| compound | symmetry | theory | bare Drude plasma energy [eV] |
|---|---|---|---|
| AsCeLaSe | R3m | ML-r2SCAN+rVV10 | 2.91 |
| PtRh2Sb | Immm | ML-DFT-r2SCAN | 4.87 |
| AlFe3Si5Ti3 | P2_1/c | ML-DFT-r2SCAN | 1.72 |
| Ag2In3Sr2 | C2/m | ML-DFT-r2SCAN | 4.33 |
| Ba3Ga4Ge4 | I-43m | ML-DFT-r2SCAN | 2.70 |
| Au3La | Pmmm | ML-DFT-r2SCAN | 4.36 |
| LaSnAl3 | Cmcm | ML-DFT-r2SCAN | 4.85 |
| AuN2YZr4 | P-6m2 | ML-DFT-r2SCAN | 2.91 |
| Mg2PtGe | P21/m | ML-DFT-r2SCAN | 5.33 |
| AgTeY2 | Cmcm | ML-DFT-r2SCAN | 2.90 |
| Nd4MgNi | F-43m | ML-DFT-r2SCAN | 1.55 |
| Y2V2Ge2C | R-3 | ML-DFT-r2SCAN | 2.08 |
| CaGdZn11In3Pt4 | P-6m2 | ML-DFT-r2SCAN | 4.39 |
| Pt6SnTi | P4/mmm | ML-DFT-r2SCAN | 2.34 |
| Ho6Zn23 | Fm-3m | ML-DFT-r2SCAN | 3.24 |
| Hf2Sc3Zn3 | Immm | ML-DFT-r2SCAN | 3.21 |
| In6NiSr | P4/mmm | ML-DFT-r2SCAN | 5.13 |
| Ag2Ba2Ge4MgRu | P2_1/m | ML-DFT-r2SCAN | 3.47 |
| In2Ni3Sc2 | R-3m | ML-DFT-r2SCAN | 3.39 |
| Ba2MgZn2 | Cmmm | ML-DFT-r2SCAN | 3.80 |
| Ag3Al2Rb | P6/mmm | ML-DFT-r2SCAN | 5.29 |
| LaY7As2P2Se4 | P2/m | ML-DFT-r2SCAN | 4.07 |
| PdRu3Ta2 | P4/mmm | ML-DFT-r2SCAN | 3.75 |
| BIr6La2Te | R-3m | ML-DFT-r2SCAN | 2.78 |
| YZrPd4Ga2 | P-6m2 | ML-DFT-r2SCAN | 4.63 |
| GePt2Sn | P-6m2 | ML-DFT-r2SCAN | 6.95 |
| AgBa2Sn3 | Fmmm | ML-r2SCAN+rVV10 | 1.43 |
| Ca7In3N2 | I4/mmm | ML-r2SCAN+rVV10 | 2.81 |
| CuNi9Ta2 | C2/m | ML-DFT-r2SCAN | 2.76 |
| Ca5Pd4Zn | P4/mmm | ML-DFT-r2SCAN | 4.50 |
| As2La2Si | C2/c | ML-DFT-r2SCAN | 2.12 |
| MgAu2 | P-3 | ML-DFT-r2SCAN | 6.95 |